Estimates, from a fitted model

# ML-estimated highest Γ-point phonon frequency [cm^-1]; ML-estimated energy of formation [eV/atom]; ML-estimated bulk modulus B [GPa]; ML-estimated hardness [GPa]
Co2H5C3Cl3O7 = 3164 -1.03 20.0 2.0
Ag3SbSe3 = 216 -0.18 26.4 1.1
KSi8 = 503 -0.06 81 7.1
CHf2Tl = 547 -0.74 150 4.0
Re2Sn3 = 232 0.06 139 4.8
PtNiSb [F-43m] = 223 -0.34 165 3.7
GaZnBa2 = 145 -0.34 22.4 1.2
Mg2As0.68P1.32O7 = 1215 -2.66 112 7.0